Machine-learning estimates, not calculations

An extra In atom between lattice sites next to Zr substituting for In in zinc-blende InP was studied in ML-HSE06, where its binding energy for all-neutral constituents equals 0.17 eV.
Within ML-HSE06, a nearest-neighbor pair of a Zn atom at an interstitial site and substitutional Ti on the Zn sublattice in wurtzite ZnO (P63mc) is found to have a binding energy when E_F lies at mid-gap of -1.72 eV.
Ti on Mg's site next to interstitial Mg in rock-salt MgO was studied in surrogate HSE06, where its binding energy associated with Ti_Mg(0) + Mg_i(+1) → Ti_Mg–Mg_i(+1) equals 0.94 eV.
Cu on C's site next to interstitial F in 4H-SiC was studied in ML-HSE06, where its energy released by the reaction Cu_C(+1) + F_i(-1) → Cu_C–F_i(0) equals 2.08 eV.
Within surrogate HSE06, the 1NN complex of a single H interstitial with a single F atom replacing As in zinc-blende GaAs is found to have a binding energy (positive if they attract) (F_As(0) + H_i(-1) → F_As–H_i(-1)) of 1.51 eV.
The nearest-neighbour configuration of substitutional C on the Ga site and one Fe atom in an interstitial position in wurtzite GaN (P63mc) was studied in ML-predicted HSE06, where its binding energy (positive if they attract) (C_Ga(+1) + Fe_i(+2) → C_Ga–Fe_i(+3)) equals 0.9 eV.
A single Te atom replacing O directly beside the O vacancy in α-quartz SiO2 was studied in ML-predicted HSE06, where its binding energy (positive if they attract) (Fermi level at the valence band's top) equals -0.74 eV.
The Co interstitial in the first coordination shell of the P-on-O substitution in tetragonal rutile SnO2 was studied in surrogate HSE06, where its energy lowering upon pairing, P_O(0) + Co_i(+2) → P_O–Co_i(+2) equals 0.84 eV.
A single P vacancy immediately neighbouring one Ti atom in place of a host Ga atom in 3C-GaP was studied in ML-HSE06, where its binding energy, neutral complex from neutral partners equals 1.26 eV.
A complex of the Mg-on-C substitution and the Y_C substitutional defect at nearest-neighbour separation in C (Fd-3m) was studied in ML-HSE06, where its pair binding energy for a Fermi level at the valence band's top equals 6.13 eV.
The nearest-neighbour configuration of Ba occupying one Zr site and P substituting for O in monoclinic ZrO2 (P21/c) was studied in surrogate HSE06, where its energy lowering upon pairing, Ba_Zr(0) + P_O(+5) → Ba_Zr–P_O(+5) equals 3.67 eV.
A nearest-neighbor pair of an Y_Ti substitution and an Al atom occupying a Ti site in anatase TiO2 (I41/amd) was studied in ML-predicted HSE06, where its charge-neutral pair binding energy equals 0.81 eV.
Within surrogate HSE06, a single Zn atom replacing Y and Ca on the Y sublattice on neighbouring sites in cubic Y2O3 is found to have a binding energy (positive if they attract) (between neutral defects) of 0.96 eV.
A niobium atom occupying a germanium site next to zinc at a germanium site in hexagonal GeO2 was studied in surrogate HSE06, where its binding energy of the pair in charge state +1 equals 0.66 eV.
A nearest-neighbor pair of Zr on the B site and a S_N substitution in BN (F-43m) was studied in estimated HSE06, where its binding energy of the complex formed via S_N(+1) + Zr_B(+1) → S_N–Zr_B(+2) equals -1.21 eV.
Within estimated HSE06, a nearest-neighbor pair of an iron interstitial and lanthanum substituting for zinc in zinc-blende ZnS is found to have a neutral-state association energy of 0.18 eV.
Within ML-estimated HSE06, the Sr_Al-Zr_Al pair in wurtzite AlN (P63mc) is found to have an energy released by the reaction Sr_Al(0) + Zr_Al(+1) → Sr_Al–Zr_Al(+1) of 0.27 eV.
Within ML-predicted HSE06, the first-neighbour pair formed by a single Nb atom replacing Al and the S-on-O substitution in rhombohedral LaAlO3 is found to have a complex binding energy for total charge +2 of 0.19 eV.
Within ML-predicted HSE06, a nearest-neighbor pair of Si on the O site and substitutional N on the O sublattice in monoclinic Ga2O3 is found to have a binding energy (positive if they attract) (N_O(+1) + Si_O(+4) → N_O–Si_O(+5)) of 0.78 eV.
Within estimated HSE06, the Zr_Si-O_i complex in β-Si3N4 is found to have a binding energy (Fermi level at mid-gap) of 1.25 eV.
The F interstitial as a nearest neighbour of a single Mg atom replacing Hf in polar orthorhombic HfO2 was studied in ML-predicted HSE06, where its complex binding energy with E_F at the conduction band's bottom equals 0.05 eV.
Within ML-estimated HSE06, a Pd atom occupying a Si site next to a Se_Si substitution in diamond cubic Si (Fd-3m) is found to have a binding energy in the neutral charge state of 1.53 eV.
Within estimated HSE06, Ti at a site normally held by Cd and Sn on the Cd sublattice side by side in zinc-blende CdTe is found to have a binding energy (positive if they attract) (Sn_Cd(+2) + Ti_Cd(0) → Sn_Cd–Ti_Cd(+2)) of 0.19 eV.
Within surrogate HSE06, interstitial O as a nearest neighbour of substitutional Be on the Al site in α-Al2O3 (R-3c) is found to have a complex binding energy with E_F at the valence band's top of 0.75 eV.
La occupying one In site next to Sc substituting for Ga in InGaZnO4 (P2/m) (an ordered alloy) was studied in ML-HSE06, where its binding energy (positive if they attract) (Fermi level at mid-gap) equals 0.04 eV.
Within estimated HSE06, Re occupying one Zr site and the W_Hf substitutional defect on neighbouring sites in Hf0.5Zr0.5O2 in hafnia's polar orthorhombic form, with Hf and Zr in alternate (001) planes is found to have a complex binding energy, Re_Zr(-1) + W_Hf(0) → Re_Zr–W_Hf(-1) of 0.42 eV.
The nearest-neighbour configuration of one Si atom in place of a host Ge atom and an interstitial Fe atom in germanium was studied in estimated HSE06, where its binding energy (positive if they attract) (between neutral defects) equals 0.09 eV.
The P_O-F_i pair in fluorite CeO2 was studied in ML-HSE06, where its association energy for P_O(-1) + F_i(-1) → P_O–F_i(-2) equals 0.38 eV.
A complex of calcium replacing a scandium atom and silicon on the scandium site in cubic Sc2O3 (Ia-3) was studied in estimated HSE06, where its neutral binding energy equals 5.09 eV.
Within estimated HSE06, a nearest-neighbor pair of an O vacancy and a Se atom occupying an O site in zircon-type HfSiO4 is found to have a binding energy for Se_O(+1) + v_O(+2) → Se_O–v_O(+3) of 0.5 eV.
F at a S site beside Cu on the Mo site in bulk 2H-MoS2 was studied in surrogate HSE06, where its binding energy (positive if they attract) (Cu_Mo(-1) + F_S(0) → Cu_Mo–F_S(-1)) equals 1.68 eV.
Within ML-HSE06, the Cl_i-N_i pair in cuprite Cu2O is found to have a binding energy for E_F pinned at the conduction band's bottom of 0.04 eV.